{"formula": "Pt5P2", "sg": "P4/mmm", "xc": "ML-r2SCAN meta-GGA", "bulk modulus [GPa]": 222}
{"formula": "K2Sn2O3", "sg": "P42/nnm", "xc": "ML-r²SCAN+rVV10", "bulk modulus [GPa]": 31}
{"formula": "CaCu5ZnP2", "sg": "P4/mmm", "xc": "ML-r2SCAN meta-GGA", "bulk modulus [GPa]": 105}
{"formula": "Sr2TiIrO6", "sg": "P21/c", "xc": "ML-r2SCAN meta-GGA", "bulk modulus [GPa]": 195}
{"formula": "Sc12Ga27Ag9Pt2Rh6", "sg": "P1", "xc": "ML-r2SCAN meta-GGA", "bulk modulus [GPa]": 109}
{"formula": "Eu2AlGaS2F2", "sg": "C2/m", "xc": "ML-r2SCAN meta-GGA", "bulk modulus [GPa]": 54}
{"formula": "Ba2PdAgSb4", "sg": "P-4m2", "xc": "ML-r²SCAN+rVV10", "bulk modulus [GPa]": 52}
{"formula": "GaBe2GeSe4", "sg": "I-42m", "xc": "ML-r²SCAN+rVV10", "bulk modulus [GPa]": 60}
{"formula": "CoTi5Ni4", "sg": "P4/mmm", "xc": "ML-r2SCAN meta-GGA", "bulk modulus [GPa]": 165}
{"formula": "Hf2Ti6NbAl2In", "sg": "P2", "xc": "ML-r2SCAN meta-GGA", "bulk modulus [GPa]": 116}
{"formula": "palladium(II) iodate", "sg": "P21", "xc": "ML-r2SCAN meta-GGA", "bulk modulus [GPa]": 30}
{"formula": "CaPdGa2Ge", "sg": "P3m1", "xc": "ML-r2SCAN meta-GGA", "bulk modulus [GPa]": 75}
{"formula": "Ti6Cu2P", "sg": "P-62m", "xc": "ML-r2SCAN meta-GGA", "bulk modulus [GPa]": 140}
{"formula": "Na5NCl2", "sg": "R-3m", "xc": "ML-r2SCAN meta-GGA", "bulk modulus [GPa]": 27}
{"formula": "SrCo2IrC", "sg": "Pm", "xc": "ML-r2SCAN meta-GGA", "bulk modulus [GPa]": 120}
{"formula": "ZrScMoN", "sg": "P4/mmm", "xc": "ML-r2SCAN meta-GGA", "bulk modulus [GPa]": 180}